Estimates, from a fitted model

For each compound: ML-estimated fundamental gap [electronvolts]; ML-estimated melting point [K]; ML-estimated Debye characteristic temperature [K]; ML-estimated heat of formation [eV/atom]
Sc6IrCl10 0.74, 1116, 270, -2.09
GaGePSe 1.4, 1123, 256, -0.50
Ag1.6Li0.4SrGeS4 2.3, 1182, 241, -0.96
CdCuO2 1.6, 1425, 343, -1.02
Ga0.96In0.04Se 2.0, 1201, 209, -0.84
OsF2 2.1, 1180, 258, -1.22
AlP0.976Bi0.024 2.2, 2193, 506, -0.77
Hf7IrO16 (space group Immm) 2.5, 2289, 424, -3.42